formula & symmetry & system & theory & remark & result \\
\hline
La$_{6}$GdPdO$_{12}$ & P2/m, monoclinic & at T = 300 K & ML-r²SCAN & - & lattice thermal conductivity (k$_{L}$) 4 W/mK \\
Na$_{10}$Zr$_{3}$Mn$_{11}$In$_{9}$Sb$_{3}$O$_{44}$ & R3, rhombohedral & - & ML-r2SCAN+U & - & density 5.4 g cm⁻³ \\
Mg$_{2}$HgZn$_{2}$Te$_{5}$ & I$\bar{4}$m2, tetragonal & N$_{\mathrm{Te}}$ defect, growth conditions giving the lowest defect formation energy & ML-r2SCAN+rVV10 with HSE06 band edges & further charges may be stable & defect formation energy at the valence band maximum (q = 0) 3.3 eV \\
ZnAlAsS & R3m & - & ML-r2SCAN + spin-orbit coupling & - & r2SCAN band gap with spin-orbit coupling 1.8 eV \\